# Learned estimates of DFT results for known or invented materials

We ran ML-r²SCAN+rVV10 with HSE06 band edges on Al(110)/1L Bi2Se3 (remark: this method failed a lab check) and found that its Ec − EF at the interface is -0.85 eV. We ran ML-r²SCAN+rVV10 with HSE06 band edges on Tl(0001)/1L BiOCl (remark: this method failed a lab check) and found that its Ec − EF at the interface is -0.42 eV. We ran ML-r²SCAN+rVV10 with HSE06 band edges on CoSi2(111)/1L SnO (remark: this method failed a lab check) and found that its Ec − EF at the interface is 1.58 eV. We ran ML-r²SCAN+rVV10 with HSE06 band edges on Td-WTe2/1L SnS (remark: this method failed a lab check) and found that its Ec − EF at the interface is 1.59 eV. When As(0001)/1L PdSe2 is calculated with ML-r²SCAN+rVV10 with HSE06 band edges (remark: this method failed a lab check), the Ec − EF at the interface is 0.87 eV. When monolayer HfSe2 on Zr(0001) is calculated with ML-r²SCAN+rVV10 with HSE06 band edges (remark: this method failed a lab check), the Ec − EF at the interface is 0.23 eV. When ZrC(100)/1L Bi2Se3 is calculated with ML-r²SCAN+rVV10 with HSE06 band edges (remark: this method failed a lab check), the Ec − EF at the interface is -0.85 eV. We ran ML-r²SCAN+rVV10 with HSE06 band edges on IrTe2/1L h-BN (remark: this method failed a lab check) and found that its Ec − EF at the interface is 3.79 eV. We ran ML-r²SCAN+rVV10 with HSE06 band edges on V(110)/1L Sb2Te3 (remark: this method failed a lab check) and found that its Ec − EF at the interface is -0.18 eV. We ran ML-r²SCAN+rVV10 with HSE06 band edges on W(110)/1L InSe (remark: this method failed a lab check) and found that its Ec − EF at the interface is 1.05 eV. We ran ML-r²SCAN+rVV10 with HSE06 band edges on ZrN(100)/1L MoSi2N4 (remark: this method failed a lab check) and found that its Ec − EF at the interface is -0.14 eV. When Zr(10-10)/1L GeSe is calculated with ML-r²SCAN+rVV10 with HSE06 band edges (remark: this method failed a lab check), the Ec − EF at the interface is 1.02 eV. When MoSi2(110)/1L Sb2Te3 is calculated with ML-r²SCAN+rVV10 with HSE06 band edges (remark: this method failed a lab check), the Ec − EF at the interface is -0.24 eV. When Bi(0001)/1L GeSe is calculated with ML-r²SCAN+rVV10 with HSE06 band edges (remark: this method failed a lab check), the Ec − EF at the interface is 0.96 eV. We ran ML-r²SCAN+rVV10 with HSE06 band edges on Cu(110)/1L α-In2Se3 (octahedral In down) (remark: this method failed a lab check) and found that its Ec − EF at the interface is -0.49 eV. We ran ML-r²SCAN+rVV10 with HSE06 band edges on Ag(100)/1L WSe2 (remark: this method failed a lab check) and found that its Ec − EF at the interface is 0.59 eV. We ran ML-r²SCAN+rVV10 with HSE06 band edges on 1T-TaS2/1L α-In2Se3 (octahedral In down) (remark: this method failed a lab check) and found that its Ec − EF at the interface is 0.01 eV. We ran ML-r²SCAN+rVV10 with HSE06 band edges on monolayer HfSe2 on NiSi2(110) (remark: this method failed a lab check) and found that its Ec − EF at the interface is 0.30 eV. When NbC(100)/1L ZrS2 is calculated with ML-r²SCAN+rVV10 with HSE06 band edges (remark: this method failed a lab check), the Ec − EF at the interface is 0.31 eV. We ran ML-r²SCAN+rVV10 with HSE06 band edges on Sb(0001)/1L Sb2Te3 (remark: this method failed a lab check) and found that its Ec − EF at the interface is -0.22 eV. When NbS2/1L HfSe2 is calculated with ML-r²SCAN+rVV10 with HSE06 band edges (remark: this method failed a lab check), the Ec − EF at the interface is 1.19 eV. When monolayer BiOBr on Pt(110) is calculated with ML-r²SCAN+rVV10 with HSE06 band edges (remark: this method failed a lab check), the Ec − EF at the interface is -0.24 eV. We ran ML-r²SCAN+rVV10 with HSE06 band edges on PdBi2/1L MoTe2 (remark: this method failed a lab check) and found that its Ec − EF at the interface is 0.37 eV. When monolayer SnS2 on Co(10-10) is calculated with ML-r²SCAN+rVV10 with HSE06 band edges (remark: this method failed a lab check), the Ec − EF at the interface is 0.72 eV.